Surrogate-model predictions

the Y2Si2O7 (111) (thortveitite structure)–Cr (110) interface was studied in ML-r2SCAN+rVV10 (remark: this method failed a lab check: a work of adhesion's change between two substrates), where its work of separation equals 1.6 J/m².
the rhombohedral Bi (01-12)/cubic InSb (100) interface was studied in ML-r2SCAN+rVV10 (remark: this method failed a lab check: work of separation), where its work of separation equals 0.6 J/m².
R-3m Ba3As2O8(0001) on Pmc21 ScAlN2(100) [wurtzite (11-20)] was studied in ML-r2SCAN+rVV10, where its work of separation equals 0.9 J/m².
Within ML-r2SCAN+rVV10, the orthorhombic BaTiO3 (100)/cubic Li2S (111) interface is found to have a work of separation of 0.9 J/m².
RuAl(110) on CeO2(110) (fluorite structure) was studied in ML-r2SCAN+rVV10 (remark: this method failed a lab check: a work of adhesion's change between two substrates), where its work of separation equals 2 J/m².
Within ML-r2SCAN+rVV10, the cubic Al (100)/cubic Ir3Ge7 (100) interface is found to have a work of separation of 2 J/m².
the cubic Sr3SnO (110)/cubic Cu (110) interface was studied in ML-r2SCAN+rVV10, where its work of separation equals 1.4 J/m².
Within ML-r2SCAN+rVV10, the cubic Co2FeAl (110)/orthorhombic CrB (111) interface is found to have a work of separation of 4.3 J/m².